According to ML-r²SCAN+rVV10 with HSE06 band edges, the point defect O_Sb in ordered In0.875Al0.125Sb [F-43m, No. 216] (remark: further charges may be stable) has a charge-state transition level (0/-1) referenced to the VBM of 0.37 eV.

According to ML-DD-RSH-CAM, Al on Ti's site in TiGeO4 [Cmmm] (remark: further charges may be stable) has a charge-state transition level (0/-1) referenced to the VBM of 1.13 eV.

According to ML-HSE06, the point defect Ta_B in Sr2BN2F [Pnma, No. 62] (remark: further charges may be stable) has a charge-state transition level (0/-1) referenced to the VBM of 3.22 eV.

At the ML-HSE06 level, the point defect B_C in C9H12O3S [P2_1, No. 4] (remark: further charges may be stable) shows a charge-state transition level (0/-1) referenced to the VBM of 2.76 eV.

At the ML-HSE06 level, the point defect Mg_La in LaPS4 [I4_1/acd, No. 142] (remark: further charges may be stable) shows a charge-state transition level (0/-1) referenced to the VBM of 0.73 eV.

According to ML-HSE06, the point defect V_Nb in Nb3Sb2Te5 [Pm-3m, No. 221] (remark: further charges may be stable) has a charge-state transition level (0/-1) referenced to the VBM of 0.59 eV.

According to ML-r²SCAN with HSE06 band edges, the point defect Yb_Hf in Hf2ON2 [I4/mmm, No. 139] (remark: further charges may be stable) has a charge-state transition level (0/-1) referenced to the VBM of 0.78 eV.

At the ML-HSE06 level, the point defect V_Cl in Pb2(InO3)Cl [P321, No. 150] (remark: further charges may be stable) shows a charge-state transition level (0/-1) referenced to the VBM of 3.00 eV.